crystal & symmetry & method & energy of formation [eV per atom] \\
\hline
Au2Ge3 & P4/m & ML-r2SCAN & 0.12 \\
K2PbNiO4 & C2 & ML-r2SCAN+U & -1.34 \\